Read every value below as a machine-learned estimate of what the stated method would give, not as a calculation or measurement. Some random noise has been added.

For Sn(100) on MoO2(100) (tugarinovite structure) with S at a dose of 7.3e14 cm^-2 where the two meet (remark: this method has passed no lab check, and failed one on pairs that react), the relaxed film-substrate work of separation at the ML-estimated r2SCAN+rVV10 level of theory is about 1.3 J/m².
The ML-estimated r2SCAN+rVV10 relaxed interfacial work of separation for the Mo(110)-on-Sc2O3(110) (bixbyite structure) interface carrying F at a coverage of 2/3 ML (remark: this method failed a lab check: a work of adhesion's change between two substrates) is about 1.42 J/m².
The value we adopt for the ML-estimated r2SCAN work of separation (relaxed, with the impurity staying on whichever surface gives the lower energy) of the CuPd(110)/fluorite-type PbF2(111) interface with N at 0.15 monolayer coverage (remark: not checked against measurements) is about 0.40 J/m2.
The ML-estimated r2SCAN value of the relaxed work of separation (cost per unit area of detaching the film, with the impurity on the more favourable face) for RuAl(110) on β-gallia-type Al2O3(100) with 4.1e14 atoms/cm² of B where the two meet (remark: not checked against measurements) is 0.3 J/m2.
For the Rh(001)-on-ThO2(111) (fluorite structure) interface carrying F at a dose of 1.3e15 cm^-2 (remark: not checked against measurements), ML-estimated r2SCAN gives the film-substrate work of separation (including relaxation, with the impurity remaining on the surface where it is more stable) as 1.1 J/m².
The ML-estimated r2SCAN+rVV10 relaxed work of separation (cost per unit area of detaching the film, with the impurity on the more favourable face) for Cd(0001) on Al-ended Ti2AlN(0001) (211 MAX structure) with 7.5 atoms of F per square nanometre between them (remark: this method has passed no lab check, and failed one on pairs that react) is 0.9 J/m².
Question: For MoO2(-101) (tugarinovite structure) coated with Bi(0001), with 8.9e14 Cl atoms per square centimetre at the boundary (remark: not checked against measurements), what is the relaxed work of separation (cost per unit area of detaching the film, with the impurity on the more favourable face) in ML-estimated r2SCAN? Answer: 0.3 J/m2.
Checked the ML-estimated r2SCAN relaxed film-substrate work of separation for W(110) deposited over 12.4 atoms/nm² of Cl on MoSi2(101) (molybdenum disilicide structure) (remark: not checked against measurements) and got 0.9 J/m².
For a system consisting of Rh(001) on β-gallia-type Ga2O3(100) with S at a coverage of 0.56 ML trapped beneath the film (remark: this method failed a lab check: a work of adhesion's change between two substrates), the ML-estimated r2SCAN+rVV10 relaxed work of separation is 0.3 J/m2.
The interfacial work of separation obtained with ML-estimated r2SCAN for an interface holding Si impurities at 1.1e15 cm⁻² between Cr(110) and rhombohedral oxyfluoride-type YOF(0001) (remark: not checked against measurements) is 0.37 J/m².
In this work, the work of separation for the interface between Be(0001) and aluminium diboride-type YB2(10-11) containing an amount of Ti equivalent to 1/3 ML (remark: this method has passed no lab check, and failed one on pairs that react) at the ML-estimated r2SCAN+rVV10 level is 3.2 J/m².
If ML-estimated r2SCAN is used for La(111) in contact with anti-rutile-type Ti2N(101) across an interface containing Mg at an areal density of 2.6 nm^-2 (remark: not checked against measurements), the resulting relaxed separation work is about 1.95 J/m2.
The ML-estimated r2SCAN prediction for the relaxed work of adhesion of the interface between Sn(100) and LaGaO3(120) (orthorhombic perovskite structure) containing N at 11.5 atoms per nm² (remark: not checked against measurements) is 0.0 J/m2.
Q: What is the ML-estimated r2SCAN+rVV10 work of separation (relaxed, with the impurity staying on whichever surface gives the lower energy) for B-ended TiB2(0001) (aluminium diboride structure) covered first with 12.6 N atoms per square nanometre and then with Fe(110) (remark: this method has passed no lab check, and failed one on pairs that react)? A: about 2.1 J/m².
For the interface between Cu3Au(111) and IrO2(110) (rutile structure) containing an amount of F equivalent to 0.15 ML (remark: not checked against measurements), we find the ML-estimated r2SCAN relaxed work of adhesion to be 1.24 J/m2.
